Machine-learning estimates, not calculations

ML-predicted r²SCAN+rVV10 predicts that Pm-3m HfIr3(110) on Pnma CaSnO3(001) (remark: this method failed a lab check: work of separation) has a work of separation of 2.9 J/m².

ML-predicted r²SCAN+rVV10 gives Pm-3m FeNi3(111) on Fm-3m YSb(100) a work of separation of 2.5 J/m².

ML-predicted r²SCAN+rVV10 gives Pm-3n V3Sn(100) on Im-3m Li(100) a work of separation of 1.8 J/m².

ML-predicted r²SCAN+rVV10 gives a P63/mmc chromium aluminum carbide (0001)/Fm-3m Co2MnSi (211) stack a work of separation of 4.9 J/m².

ML-predicted r²SCAN+rVV10 predicts that a Cmcm tantalum monoboride (001)/Fm-3m gold (100) stack has a work of separation of 3.4 J/m².

ML-predicted r²SCAN+rVV10 predicts that a P-6m2 tungsten carbide (11-20)/Pnma Ir3Si4 (100) stack has a work of separation of 4 J/m².

ML-predicted r²SCAN+rVV10 predicts that a Cmcm niobium monoboride (010)/R-3 MgPdF6 (01-12) stack (remark: this method failed a lab check: work of separation) has a work of separation of 5.4 J/m².

ML-predicted r²SCAN+rVV10 gives a Pnma platinum monogermanide (001)/Fm-3m lithium chloride (100) stack (remark: this method failed a lab check: work of separation) a work of separation of 0.3 J/m².

ML-predicted r²SCAN+rVV10 predicts that Fm-3m Rh(111) on I-42d CdSiAs2(110) (remark: this method failed a lab check: work of separation) has a work of separation of 2.8 J/m².

ML-predicted r²SCAN+rVV10 gives a P6/mmm tantalum diboride (10-12)/I-42m Cu2CdSiTe4 (001) stack (remark: this method failed a lab check: work of separation) a work of separation of 2 J/m².

ML-predicted r²SCAN+rVV10 predicts that a Pnnm chromium tetraboride (100)/Fm-3m copper (111) stack has a work of separation of 3.5 J/m².

ML-predicted r²SCAN+rVV10 predicts that a Fm-3m lithium antimonide (110)/P42/mnm zinc fluoride (100) stack has a work of separation of 1.4 J/m².

ML-predicted r²SCAN+rVV10 predicts that Pm-3m HfIr3(110) on P6/mmm YSi2(10-11) has a work of separation of 4.4 J/m².

ML-predicted r²SCAN+rVV10 predicts that Fd-3m ZrW2(111) on C2/c SrAl4O7(100) (remark: this method failed a lab check: work of separation) has a work of separation of 1.8 J/m².

ML-predicted r²SCAN+rVV10 gives Fd-3m TiW(100) [bcc (100)] on Fm-3m KI(100) (remark: this method failed a lab check: work of separation) a work of separation of 0.5 J/m².

ML-predicted r²SCAN+rVV10 predicts that a P63/mmc BaAgP (10-12)/C2/m SrBi2O4 (100) stack has a work of separation of 0.6 J/m².